Properties predicted by machine learning for known or invented materials (not calculations).

With ML-r2SCAN, we obtain for the lanthanum scandium sulfide La2Sc3S6 in C2/m a bulk modulus of 77 GPa.

With ML-r2SCAN, we obtain for the Y-Ca-Pd compound YCaPd in R-3m a bulk modulus of 39.9 GPa.

With ML-r2SCAN+rVV10, we obtain for the cesium strontium niobium selenide CsSrNbSe4 in P21/m a bulk modulus of 19.0 GPa.

Calculations on C8H6O6Pb in P-1 with ML-r2SCAN+rVV10 yield a bulk modulus of 28.1 GPa.

Calculations on Mg19Hg7Sb13As28 in Pm with ML-r2SCAN+rVV10 yield a bulk modulus of 49.3 GPa.

With ML-r2SCAN, we obtain for Y4Mn3Al16 in P4/mmm a bulk modulus of 82 GPa.

Calculations on Ni3SiO5 in C2/m with ML-LDA yield a bulk modulus of 204 GPa.

Calculations on the yttrium scandium copper oxide Y3Sc3Cu2O in P21/c with ML-r2SCAN+rVV10 yield a bulk modulus of 79 GPa.

With ML-r2SCAN+U, we obtain for V2SiGe3Mo4O18 in P1 a bulk modulus of 118 GPa.

Calculations on the Co-Ru-Ga compound Co3RuGa4 in Pmmm with ML-r2SCAN yield a bulk modulus of 184 GPa.

With ML-r2SCAN, we obtain for the Pd-Pt-Au compound Pd3PtAu4 in I4/mmm a bulk modulus of 180 GPa.

Calculations on Sr3Lu2Mn4Ni6Sn3 in Pmmm with ML-r2SCAN yield a bulk modulus of 70 GPa.

With ML-r2SCAN, we obtain for SrKSi2PH6F22 in P1 a bulk modulus of 15.5 GPa.

With ML-r2SCAN+D4, we obtain for Mn2SbO2 in R-3m a bulk modulus of 84 GPa.

Calculations on the Ag-Pd-Al compound AgPdAl in P3m1 with ML-r2SCAN yield a bulk modulus of 133 GPa.

With ML-r2SCAN+rVV10, we obtain for the potassium holmium copper selenide KHo2CuSe4 in Cmcm a bulk modulus of 54 GPa.

With ML-r2SCAN, we obtain for the nickel copper tungsten oxide NiCuWO6 in Cm a bulk modulus of 150 GPa.

Calculations on IrRbIO6 in P-1 with ML-r2SCAN yield a bulk modulus of 53 GPa.

With ML-r2SCAN, we obtain for the Fe-Co-Rh compound Fe13Co2Rh5 in I4/mmm a bulk modulus of 205 GPa.

Calculations on the Rb-K-Bi compound Rb5KBi2 in P-6m2 with ML-r2SCAN+rVV10 yield a bulk modulus of 11.1 GPa.

Calculations on the Ca-Sc-Os compound CaSc2Os in P4/nmm with ML-r2SCAN yield a bulk modulus of 42.1 GPa.

Calculations on SnGaSiTe3 in P3m1 with ML-r2SCAN yield a bulk modulus of 22.8 GPa.

With ML-r2SCAN, we obtain for the aluminum iridium germanide Al3IrGe2 in P4/mmm a bulk modulus of 114 GPa.

With ML-r2SCAN, we obtain for BaCaThPo4 in P2/m a bulk modulus of 23.2 GPa.